ML-r2SCAN+rVV10 predicts that C4H2CuOs2O2 (C2/c) has a hole effective mass mh* of 2.86 m_0.
ML-r²SCAN predicts that TaReOsAl (F-43m) has an intraband plasma frequency of 4.75 eV.